InAs/CdSe heterojunction, coherently strained to (001)-oriented AlSb | ML-HSE06 + spin-orbit coupling (remark: this method failed a lab check) | CBO (second layer − the first layer): 0.34 eV
In0.75Al0.25As0.375P0.625/AlxGa1−xSb (x = 0.25) heterojunction, coherently strained to (001)-oriented GaSb | ML-HSE06 + spin-orbit coupling (remark: this method failed a lab check) | CBO (second layer − the first layer): 0.56 eV
ZnO/InxGa1−xN (x = 0.25) heterojunction, coherently strained to (0001)-oriented GaN | ML-HSE06 + spin-orbit coupling (remark: this method failed a lab check) | CBO (second layer − the first layer): -0.32 eV
GaAs/In0.75Ga0.25P on InP(001) | ML-HSE06 + spin-orbit coupling (remark: this method failed a lab check) | CBO (second layer − the first layer): 0.15 eV
CdS1−xSex (x = 0.5)/AlxGa1−xAs (x = 0.375) heterojunction, coherently strained to (001)-oriented InP | ML-HSE06 + spin-orbit coupling (remark: this method failed a lab check) | CBO (second layer − the first layer): 0.65 eV
InxGa1−xP (x = 0.5)/InAs heterojunction, coherently strained to (001)-oriented InP | ML-HSE06 + spin-orbit coupling (remark: this method failed a lab check) | CBO (second layer − the first layer): -0.66 eV
InxAl1−xP (x = 0.75)/GaAs1−xPx (x = 0.375) heterojunction, coherently strained to (001)-oriented In0.5Al0.5As | ML-HSE06 + spin-orbit coupling (remark: this method failed a lab check) | CBO (second layer − the first layer): -0.22 eV
InxGa1−xAs (x = 0.375)/GaAs1−xSbx (x = 0.6875) heterojunction, coherently strained to (001)-oriented In0.1875Al0.8125As | ML-HSE06 + spin-orbit coupling (remark: this method failed a lab check) | CBO (second layer − the first layer): 0.60 eV
In0.1875Al0.0625Ga0.75As/AlxGa1−xAs (x = 0.5) heterojunction, coherently strained to (110)-oriented In0.125Al0.25Ga0.625As | ML-HSE06 + spin-orbit coupling (remark: this method failed a lab check) | CBO (second layer − the first layer): 0.51 eV
GaAs/InxAl1−xP (x = 0.0625) heterojunction, coherently strained to (001)-oriented GaAs | ML-HSE06 + spin-orbit coupling (remark: this method failed a lab check) | CBO (second layer − the first layer): -0.27 eV
In0.0625Al0.9375As0.875Sb0.125/Ge heterojunction, coherently strained to (001)-oriented InP | ML-HSE06 + spin-orbit coupling (remark: this method failed a lab check) | CBO (second layer − the first layer): -0.45 eV
In0.6875Al0.125Ga0.1875As0.875Sb0.125/InAs1−xSbx (x = 0.1875) heterojunction, coherently strained to (001)-oriented InAs | ML-HSE06 + spin-orbit coupling (remark: this method failed a lab check) | CBO (second layer − the first layer): -0.15 eV
AlxGa1−xN (x = 0.0625)/Mg0.3125Cd0.1875Zn0.5O heterojunction, coherently strained to (10−10)-oriented GaN | ML-HSE06 + spin-orbit coupling (remark: this method failed a lab check) | CBO (second layer − the first layer): -0.48 eV
Si0.78125Ge0.125Sn0.09375/Si1−xGex (x = 0.125) heterojunction, coherently strained to (001)-oriented Ge | ML-HSE06 + spin-orbit coupling (remark: this method failed a lab check) | CBO (second layer − the first layer): -0.22 eV
In0.3125Al0.6875P/ZnSe0.9375Te0.0625 on GaAs(001) | ML-HSE06 + spin-orbit coupling (remark: this method failed a lab check) | CBO (second layer − the first layer): 0.03 eV
GaSb/In0.1875Al0.6875Ga0.125As heterojunction, coherently strained to (001)-oriented ZnTe | ML-HSE06 + spin-orbit coupling (remark: this method failed a lab check) | CBO (second layer − the first layer): -0.11 eV
ZnSe1−xTex (x = 0.3125)/ZnS1−xTex (x = 0.5625) heterojunction, coherently strained to (110)-oriented GaAs | ML-HSE06 + spin-orbit coupling (remark: this method failed a lab check) | CBO (second layer − the first layer): 0.21 eV
Si1−xGex (x = 0.59375)/Sn heterojunction, coherently strained to (110)-oriented Si0.25Ge0.75 | ML-HSE06 + spin-orbit coupling (remark: this method failed a lab check) | CBO (second layer − the first layer): -0.20 eV
InxGa1−xAs (x = 0.6875)/In0.8125Ga0.1875As0.8125P0.1875 heterojunction, coherently strained to (001)-oriented Al0.5625Ga0.4375Sb | ML-HSE06 + spin-orbit coupling (remark: this method failed a lab check) | CBO (second layer − the first layer): 0.09 eV
Al0.8125Ga0.1875As0.125P0.875/In0.3125Ga0.6875As0.25P0.75 heterojunction, coherently strained to (110)-oriented GaP | ML-HSE06 + spin-orbit coupling (remark: this method failed a lab check) | CBO (second layer − the first layer): 0.18 eV
InxGa1−xSb (x = 0.25)/In0.4375Al0.5625As0.75P0.25 heterojunction, coherently strained to (001)-oriented In0.6875Al0.3125As | ML-HSE06 + spin-orbit coupling (remark: this method failed a lab check) | CBO (second layer − the first layer): -0.06 eV
InxAl1−xAs (x = 0.75)/InxGa1−xP (x = 0.875) heterojunction, coherently strained to (001)-oriented In0.9375Al0.0625As | ML-HSE06 + spin-orbit coupling (remark: this method failed a lab check) | CBO (second layer − the first layer): 0.14 eV
GaAs/In0.25Al0.75As0.9375P0.0625 heterojunction, coherently strained to (110)-oriented GaAs | ML-HSE06 + spin-orbit coupling (remark: this method failed a lab check) | CBO (second layer − the first layer): 0.08 eV
In0.6875Al0.3125As0.6875Sb0.3125/InxAl1−xAs (x = 0.25) heterojunction, coherently strained to (001)-oriented GaSb | ML-HSE06 + spin-orbit coupling (remark: this method failed a lab check) | CBO (second layer − the first layer): 0.41 eV
InAs1−xPx (x = 0.3125)/InxAl1−xSb (x = 0.375) heterojunction, coherently strained to (110)-oriented InAs | ML-HSE06 + spin-orbit coupling (remark: this method failed a lab check) | CBO (second layer − the first layer): 1.18 eV
Si1−xGex (x = 0.28125)/Si1−xGex (x = 0.1875) heterojunction, coherently strained to (001)-oriented Si0.75Ge0.25 | ML-HSE06 + spin-orbit coupling (remark: this method failed a lab check) | CBO (second layer − the first layer): -0.07 eV
Si/GaAs1−xSbx (x = 0.1875) heterojunction, coherently strained to (001)-oriented GaAs | ML-HSE06 + spin-orbit coupling (remark: this method failed a lab check) | CBO (second layer − the first layer): 0.61 eV
Hg0.125Cd0.125Mg0.75Te/MgTe heterojunction, coherently strained to (001)-oriented Zn0.5Cd0.5Te | ML-HSE06 + spin-orbit coupling (remark: this method failed a lab check) | CBO (second layer − the first layer): 0.57 eV
Hg0.1875Zn0.8125S0.125Te0.875/ZnxCd1−xSe (x = 0.1875) heterojunction, coherently strained to (110)-oriented GaSb | ML-HSE06 + spin-orbit coupling (remark: this method failed a lab check) | CBO (second layer − the first layer): -0.70 eV
InAs/Al0.75Ga0.25As0.0625Sb0.9375 on GaSb(001) | ML-HSE06 + spin-orbit coupling (remark: this method failed a lab check) | CBO (second layer − the first layer): 1.40 eV
In0.8125Ga0.1875As/In0.0625Al0.9375P on In0.625Al0.375As(001) | ML-HSE06 + spin-orbit coupling (remark: this method failed a lab check) | CBO (second layer − the first layer): 0.48 eV
CdxMg1−xTe (x = 0.125)/Zn0.1875Cd0.6875Mg0.125Te heterojunction, coherently strained to (001)-oriented CdTe | ML-HSE06 + spin-orbit coupling (remark: this method failed a lab check) | CBO (second layer − the first layer): -0.69 eV